Estimates from a network trained on simulations for real and hypothetical materials (not first-principles results).

Br₂Gd₂S (R-3m)
functional: ML-r2SCAN+rVV10
bulk modulus K: 32 GPa

Al(100)/ZnAl₂O₄(110)
functional: ML-r2SCAN+rVV10
remark: this method failed a lab check
interface separation energy: 1.6 J m-2